All values below are estimates from a machine-learned model of what the named method would give, not calculations or measurements. Some random noise has been added.

With exchange and correlation described by ML-predicted r2SCAN+rVV10, the relaxed work of separation for the Cd(0001)-on-CoSi(110) (FeSi structure) interface carrying a sheet density of 3.7e14 O atoms per cm² (remark: this method has passed no lab check, and failed one on pairs that react) is about 1.39 J/m2.
Note on Au(111) on Re-ended ReB2(0001) (rhenium diboride structure) with Cl at 0.14 monolayer coverage trapped beneath the film (remark: not checked against measurements): relaxed separation work (lower of the values for leaving the impurity on the film or on the substrate) with ML-predicted r2SCAN is 1.6 J/m².
The work of adhesion (energy per area to part the interface into relaxed surfaces, leaving the impurity where the energy is lower) that ML-predicted r2SCAN assigns to Mo(110) in contact with zircon-type ScPO4(100) across an interface containing 11.8 C atoms per square nanometre (remark: not checked against measurements) is 0.3 J/m².
In the case of Nb(110) in contact with Ta2B(101) (CuAl2 structure) across an interface containing Zr at an areal density of 3.4 nm^-2 (remark: not checked against measurements), the work of separation after relaxation from ML-predicted r2SCAN is 2.8 J/m2.
Applied to Ir(001) bonded to β-gallia-type Al2O3(100) with Zr at 10.7 atoms per nm² in between (remark: not checked against measurements), ML-predicted r2SCAN gives the relaxed separation energy per unit area as about 1.0 J/m2.
The relaxed adhesion energy (work per area to split the interface, minimized over which surface keeps the impurity) for the Mg(0001)-on-V-ended A15-type V3Si(001) interface carrying S at a dose of 3.7e14 cm^-2 (remark: this method has passed no lab check, and failed one on pairs that react), according to ML-predicted r2SCAN+rVV10, is 1.3 J/m².
Within ML-predicted r2SCAN, the relaxed separation work (lower of the values for leaving the impurity on the film or on the substrate) for Ru(0001)/tetragonal zirconia-type HfO2(001) with F at 2/3 monolayer coverage between film and substrate (remark: not checked against measurements) comes to 0.9 J/m2.
Evaluating the work of separation (relaxed separated slabs minus the joined interface, per unit area, with the impurity on its preferred side) for the Ru(0001)/lithium niobate-type LiTaO3(10-10) stack with 4.3e14 atoms/cm² of C between the layers (remark: this method failed a lab check: a work of adhesion's change between two substrates) with ML-predicted r2SCAN+rVV10 gives 1.1 J/m².
The relaxed work of separation (impurity left on the energetically preferred surface) obtained with ML-predicted r2SCAN+rVV10 for Ru(0001) on CuAl2-type Ni2B(101) with S at a coverage of 1/2 ML where the two meet (remark: this method has passed no lab check, and failed one on pairs that react) is 1.6 J/m².
In this work, the impurity-modified work of separation for rock salt-type TiN(110) covered first with N at a coverage of 3/4 ML and then with Ag(001) (remark: this method has passed no lab check, and failed one on pairs that react) at the ML-predicted r2SCAN+rVV10 level is 1.5 J/m2.
Estimated relaxed separation work for Pb(111) on TaN(10-10) (tungsten carbide structure) with 9.5 atoms of O per square nanometre between them (remark: this method has passed no lab check, and failed one on pairs that react) (ML-predicted r2SCAN+rVV10): about 1.1 J/m².
The ML-predicted r2SCAN value of the film-substrate work of separation (including relaxation, with the impurity remaining on the surface where it is more stable) for the Au(111)/B-ended CuAl2-type W2B(001) boundary decorated with 7.6 C atoms per square nanometre (remark: not checked against measurements) is 0.8 J/m².
For K(110) bonded to Ti-ended 211 MAX-type Ti2AlN(0001) with 1.3e15 atoms/cm² of C in between (remark: this method has passed no lab check, and failed one on pairs that react), the work of separation (relaxed separated slabs minus the joined interface, per unit area, with the impurity on its preferred side) expected from ML-predicted r2SCAN+rVV10 is 1.69 J/m².
Here the work of separation (relaxed, with the impurity staying on whichever surface gives the lower energy) for a film of Ni(001) on VC(001) (rock salt structure) with an amount of C equivalent to 3/4 ML at the interface (remark: this method has passed no lab check, and failed one on pairs that react) is given by ML-predicted r2SCAN+rVV10 as about 2.1 J/m².
Turning to Rh(001) on B-ended NbB2(0001) (aluminium diboride structure) with 6.0e14 atoms/cm² of H where the two meet (remark: not checked against measurements), the ML-predicted r2SCAN work of separation after relaxation amounts to about 3.6 J/m2.
Going by ML-predicted r2SCAN, the relaxed separation work (lower of the values for leaving the impurity on the film or on the substrate) for an overlayer of Fe(110) on Pt-ended PtCoO2(0001) (delafossite structure) with N impurities at 5.8e14 cm⁻² at the buried interface (remark: not checked against measurements) should be 4.0 J/m2.
The relaxed work of separation (impurity left on the energetically preferred surface) obtained with ML-predicted r2SCAN for the V(110)/fluorite-type NiSi2(110) junction incorporating Mn impurities at 3.7e14 cm⁻² (remark: not checked against measurements) is about 3.88 J/m².
The table lists the ML-predicted r2SCAN+rVV10 relaxed separation work (lower of the values for leaving the impurity on the film or on the substrate) for the Cu(111)/B-ended rhenium diboride-type ReB2(0001) boundary decorated with 0.22 ML of Ti (remark: this method has passed no lab check, and failed one on pairs that react) as 1.96 J/m2.
